Calculated results with some random noise added

Task: estimate the approximate DFT-r2SCAN result for diffusion of As-site Se via As vacancies in cubic BAs (boron arsenide) (F-43m, no. 216) (zinc-blende, charge state 0) (remark: In r2SCAN the search met a form with two or more host atoms on other elements' sites, 4.9 eV under the path's top; The r2SCAN search in 64 sites also met a path whose top is at only about 6.1 eV; The program warned of unstable_filling at the lowest form or on the highest hop, so an electronic state may not be the lowest; At the highest saddle the closed shell isn't the lowest electronic state).
Answer: migration barrier (in all three dimensions) 6.64 eV

Q: What does approximate DFT-HSE06 give for a complex of a Ca-on-Al substitution and a H interstitial defect in corundum (alumina)?
A: The transition level above valence band (0/-2) is 5.91 eV.

Q: What does approximate DFT-HSE06 give for Sc on Hf's site next to interstitial Cu in monoclinic HfO2 (P21/c)?
A: The binding energy (positive if they attract) (Sc_Hf(-1) + Cu_i(-1) → Sc_Hf–Cu_i(-2)) is 0.13 eV.

Q: What does approximate DFT-HSE06 give for a complex of a single vacancy and a F interstitial defect in Si (silicon)?
A: The binding energy (positive if they attract) (between neutral defects) is 2.78 eV.

Q: What does approximate DFT-HSE06 give for a complex of a F-on-C substitution and a Ti-on-Si substitution in 4H-silicon carbide (P6_3mc, no. 186)?
A: The binding energy (positive if they attract) (F_C(0) + Ti_Si(-1) → F_C–Ti_Si(-1)) is 2.42 eV.

Q: What does approximate DFT-HSE06 give for a complex of an In-on-Ga substitution and an O self-interstitial in monoclinic gallium oxide (remark: the host may rearrange around In_Ga–O_i(+2))?
A: The transition level above valence band (+2/+1) is 0.34 eV.

Q: What does approximate DFT-HSE06 give for a complex of a C-on-N substitution and a Ti-on-Si substitution in β-silicon nitride?
A: The transition level below conduction band (0/-1) is 4.03 eV.

Task: estimate the approximate DFT-r2SCAN result for In diffusing interstitially in tetragonal ZrSiO4 (zirconium silicate) (I4_1/amd, no. 141) (zircon-type, charge state +3).
Answer: migration barrier (along [0 0 1]) 0.4 eV

Q: What does approximate DFT-HSE06 give for a complex of a P-on-N substitution and a N self-interstitial in GaN (gallium nitride)?
A: The binding energy (positive if they attract) (Fermi level at mid-gap) is 0 eV.

Task: estimate the approximate DFT-HSE06 result for Ge diffusing interstitially in cubic Y2O3 (yttrium oxide) (Ia-3, no. 206) (bixbyite, charge state 0).
Answer: migration barrier (in all three dimensions) 0.71 eV

Q: What does approximate DFT-HSE06 give for a complex of a N-on-O substitution and a H interstitial defect in quartz (silica) (P3_221, no. 154)?
A: The binding energy (positive if they attract) (between neutral defects) is 5.82 eV.

Task: estimate the approximate DFT-HSE06 result for a complex of a W-on-Hf substitution and an Y-on-Zr substitution in monoclinic ordered Hf0.5Zr0.5O2 (Pc, no. 7) (ordered alloy).
Answer: binding energy (positive if they attract) (W_Hf(0) + Y_Zr(-1) → W_Hf–Y_Zr(-1)) 0.29 eV